Approximate values: calculated results with some random noise added.

Applied to a defect pair of an Al atom occupying a Si lattice site and a C atom occupying a Si lattice site in β-Si₃N₄ (P6₃/m, #176) (remark: the host may rearrange around Al_Si–C_Si(+1)), approximate r²SCAN gives the binding energy (positive if they attract) (Al_Si(0) + C_Si(+1) → Al_Si–C_Si(+1)) as about 0.7 eV.
Evaluating the binding energy (positive if they attract) (v_Zn(0) + H_i(+1) → v_Zn–H_i(+1)) for a defect pair of a missing Zn atom and H at an interstitial site in cubic ZnS (remark: the host may rearrange around v_Zn–H_i(+1)) with approximate HSE06 gives about 1.47 eV.
With exchange and correlation described by approximate HSE06, the binding energy (positive if they attract) (C_O(0) + La_Hf(-1) → C_O–La_Hf(-1)) for a defect pair of a C atom occupying an O lattice site and a La atom occupying a Hf lattice site in polar orthorhombic HfO₂ (Pca2₁, #29) is 0.39 eV.
System: a defect pair of a Ge atom occupying an Y lattice site and a missing Y atom in C-type Y₂O₃ (remark: Ge_Y–v_Y(+2) can rearrange into a lower defect; the host may rearrange around Ge_Y–v_Y(+2); a lower state of Ge_Y–v_Y(+2) may be missing; the host may rearrange around v_Y(+2); a lower state of v_Y(+2) may be missing); functional: approximate HSE06; binding energy (positive if they attract) (Fermi level at the host's own trapped hole's level): -0.25 eV.
At the approximate r²SCAN level, the binding energy (positive if they attract) (Al_Si(-1) + F_O(+1) → Al_Si–F_O(0)) for a defect pair of an Al atom occupying a Si lattice site and a F atom occupying an O lattice site in low quartz (SiO₂) is about 1.82 eV.
Result for a defect pair of an Al atom occupying a Ga lattice site and the O self-interstitial in β-Ga₂O₃, approximate HSE06 level, binding energy (positive if they attract) (Fermi level at the conduction band's bottom): 0.21 eV.
Approximate PBE0 | interstitial H next to interstitial H in β-Si3N4 (P63/m) | binding energy (positive if they attract) (H_i(-1) + H_i(+1) → H_i–H_i(0)) | 3.10 eV
The approximate HSE06 prediction for the binding energy (positive if they attract) (C_O(+6) + Ge_Al(+1) → C_O–Ge_Al(+7)) of C on O's site next to Ge on Al's site in alpha-Al2O3 (R-3c) (remark: C_O–Ge_Al(+7) can rearrange into a lower defect; C_O–Ge_Al(+7) is lower with its parts further apart; C_O–Ge_Al(+7) may not be converged; the host may rearrange around C_O–Ge_Al(+7); C_O(+6) may not be converged) is -2.80 eV.
For the binding energy (positive if they attract) (F_O(-1) + v_Si(-2) → F_O–v_Si(-3)) for a defect pair of a F atom occupying an O lattice site and a missing Si atom in quartz (SiO₂) (P3₂21, #154) (remark: F_O–v_Si(-3) may not be converged; the host may rearrange around v_Si(-2)), the approximate PBE0 value is 6.44 eV.
Note that the approximate HSE06 binding energy (positive if they attract) (Bi_Ge(+1) + v_Ge(-3) → Bi_Ge–v_Ge(-2)) for the Bi–vacancy pair (E center) in diamond-cubic Ge is 1.77 eV.
Entry for a defect pair of the O self-interstitial and the O self-interstitial in ordered Hf₀.₅Zr₀.₅O₂ (Pc, #7, alloy with ordered site occupancy): approximate HSE06 binding energy (positive if they attract) (O_i(0) + O_i(0) → O_i–O_i(0)) = about 0.13 eV.
In this work, the binding energy (positive if they attract) (Nb_W(-1) + v_W(0) → Nb_W–v_W(-1)) for a defect pair of a Nb atom occupying a W lattice site and a missing W atom in 2H-WSe₂ (P6₃/mmc, #194) at the approximate HSE06 level is -0.09 eV.
Evaluating the binding energy (positive if they attract) (Be_Al(-1) + Zn_Al(-1) → Be_Al–Zn_Al(-2)) for a defect pair of a Be atom occupying an Al lattice site and a Zn atom occupying an Al lattice site in 2H-AlN with approximate HSE06 gives -0.62 eV.
The approximate HSE06 data give the binding energy (positive if they attract) (Fermi level at the host's own trapped hole's level) for P on Ge's site next to Y on Ge's site in alpha-quartz GeO2 (P3121) (remark: the host may rearrange around P_Ge–Y_Ge(+2); Y_Ge can rearrange into a lower defect; the host may rearrange around Y_Ge(+2); a lower state of Y_Ge(+2) may be missing) as -0.3 eV.
